Approximate values from a learned model for real and hypothetical materials:

With ML-r2SCAN+D3, we obtain for amorphous As53Te19Se28 (remark: a learned potential made the glass) an energy of formation of 0.07 eV per atom.